Machine-learning estimates, not calculations

Compound & Space group & System & Theory & Remark & Result \\
\hline
monoclinic HfO2 & P21/c & Se on O's site next to Si on Hf's site & surrogate HSE & shallow levels aren't counted & trap level E$_{t}$ − E$_{v}$ (4+/6+) 0.68 eV \\
silicon carbide & F$\bar{4}$3m & Cl–vacancy pair moving on the Si sublattice, 3C, q=-1 & ML-predicted r²SCAN & - & migration barrier 4.56 eV \\
InGaZnO4 & P2/m & Ca on Ga's site next to Li on Zn's site, an ordered alloy & ML-HSE & - & pair binding energy for ($\mathrm{Ca_{Ga}}$-$\mathrm{Li_{Zn}}$)′′ from $\mathrm{Ca_{Ga}}$′ + $\mathrm{Li_{Zn}}$′ (positive = bound) -0.39 eV \\
tin monoxide & P4/nmm & $\mathrm{Zr_{i}}$ migration, tetragonal, q=+2 & estimated r²SCAN & - & migration barrier 1.11 eV \\
diamond cubic silicon & Fd$\bar{3}$m & defect pair of substitutional Re and substitutional Sc ($\mathrm{Re_{Si}}$–$\mathrm{Sc_{Si}}$) & ML-HSE & - & pair binding energy for ($\mathrm{Re_{Si}}$-$\mathrm{Sc_{Si}}$)$^{••}$ from $\mathrm{Re_{Si}}^{•••}$ + $\mathrm{Sc_{Si}}$′ (positive = bound) 1.91 eV \\
yttrium oxide & Ia$\bar{3}$ & $\mathrm{B_{i}}$ migration, bixbyite, q=-1 & estimated r²SCAN & - & migration barrier 1.85 eV \\
cuprite (cuprous oxide) & - & defect pair of As incorporated on the O sublattice and Mg incorporated on the Cu sublattice ($\mathrm{As_{O}}$–$\mathrm{Mg_{Cu}}$) & estimated HSE & - & pair binding energy for neutral defects (positive = bound) 1.82 eV \\
corundum (alumina) & - & defect pair of Br incorporated on the O sublattice and Sb incorporated on the Al sublattice ($\mathrm{Br_{O}}$–$\mathrm{Sb_{Al}}$) & estimated HSE & shallow levels aren't counted & trap level E$_{t}$ − E$_{v}$ (1+/3+) 3.99 eV \\
wurtzite gallium nitride & P6$_{3}$mc & defect pair of C incorporated on the Ga sublattice and Zr incorporated on the Ga sublattice ($\mathrm{C_{Ga}}$–$\mathrm{Zr_{Ga}}$) & surrogate HSE & shallow levels aren't counted & trap level E$_{t}$ − E$_{v}$ (1+/2+) 2.67 eV \\
magnesium oxide & Fm$\bar{3}$m & defect pair of B incorporated on the Mg sublattice and interstitial K ($\mathrm{B_{Mg}}$–$\mathrm{K_{i}}$) & estimated HSE & - & pair binding energy for n-type limit, E$_{F}$ = E$_{c}$ (positive = bound) 1.9 eV \\
cubic gallium arsenide & - & defect pair of Li incorporated on the Ga sublattice and a Ga vacancy defect ($\mathrm{Li_{Ga}}$–$\mathrm{v_{Ga}}$) & ML-HSE & shallow levels aren't counted & trap level E$_{t}$ − E$_{v}$ (3−/2−) 0.84 eV \\
ordered Hf$_{0.5}$Zr$_{0.5}$O$_{2}$ & Pc & defect pair of Si incorporated on the Zr sublattice and a native O interstitial ($\mathrm{Si_{Zr}}$–$\mathrm{O_{i}}$), an ordered alloy & estimated HSE & shallow levels aren't counted & trap level E$_{t}$ − E$_{v}$ (2−/0) 2.32 eV \\
gallium oxide & C2/m & As–vacancy pair moving on the O sublattice, β-phase, q=+1 & ML-HSE & - & migration barrier 2.61 eV \\
ZB indium phosphide & - & defect pair of Ta incorporated on the In sublattice and Zn incorporated on the In sublattice ($\mathrm{Ta_{In}}$–$\mathrm{Zn_{In}}$) & ML-estimated HSE & - & pair binding energy for neutral defects (positive = bound) 1.52 eV \\
germanium & Fd$\bar{3}$m & Mo–vacancy pair moving on the Ge sublattice, diamond-cubic, q=0 & ML-r²SCAN & - & migration barrier 1.48 eV \\
c-boron nitride & - & defect pair of La incorporated on the B sublattice and S incorporated on the N sublattice ($\mathrm{La_{B}}$–$\mathrm{S_{N}}$) & ML-HSE & - & pair binding energy for ($\mathrm{La_{B}}$-$\mathrm{S_{N}}$)$^{×}$ from $\mathrm{La_{B}}^{×}$ + $\mathrm{S_{N}}^{•}$ + e⁻ (positive = bound) 0.09 eV \\